{"compound": "NbAs3O10", "space_group": "P-4m2", "method": "ML-r2SCAN+rVV10 shifted to the HSE06 gap", "refractive index at 589 nm": 1.95}
{"compound": "SrLaN3", "space_group": "Pnma", "method": "ML-r2SCAN shifted to the HSE06 gap", "refractive index at 589 nm": 2.94}